crystal & symmetry & theory & result \\
\hline
Sc7TaMn7Zn3Si7 & C2/c & ML-r2SCAN meta-GGA & Debye temperature (Θ_D) 483 K \\
C6 Ta1 V5 & C2/m, #12 & ML-r2SCAN meta-GGA & shear-wave speed c_s 5.5 km/s \\